Estimated by a model fitted to DFT

4H-SiC [P63mc], interstitial Cu next to interstitial O
functional: surrogate HSE06
remark: shallow levels aren't counted
+1/-1 level, VBM-referenced: 2.14 eV